Values estimated by a neural network (not simulated directly).

crystal & space group & method & DOS at E_F [per eV per atom] \\
\hline
Sc₄RhPt₂Fe & R3̄m, no. 166 & ML-r2SCAN meta-GGA & 0.500 \\
Cs₂MnI₅ & Pbam, no. 55 & ML-r²SCAN+U+rVV10 & 0.318 \\
SrMg₄Ga₂ & P4₂/mnm, no. 136 & ML-r2SCAN meta-GGA & 0.471 \\
Ca₄Y₄Mg₃Al₃Ag₄ & P1, no. 1 & ML-r2SCAN meta-GGA & 0.625 \\
TbNiRhAs₂ & P4/nmm, no. 129 & ML-r2SCAN meta-GGA & 0.345 \\
Pt₆SnBi & P4/mmm, no. 123 & ML-r2SCAN meta-GGA & 0.512 \\
Sc₄FePd & C2/c, no. 15 & ML-r2SCAN meta-GGA & 0.83 \\
MgTi₃Pd₁₂ & P4/mmm, no. 123 & ML-r2SCAN meta-GGA & 0.392 \\
Mg₄ZnIn₅ & P1̄, no. 2 & ML-r2SCAN meta-GGA & 0.368 \\
Ni₃Co₄In & P4/mmm, no. 123 & ML-r2SCAN meta-GGA & 0.80 \\
Sc₄Ni₃Cu & P4/mmm, no. 123 & ML-r2SCAN meta-GGA & 0.668 \\
Ba3In8Sn3 & Cmc21 & ML-r2SCAN meta-GGA & 0.377 \\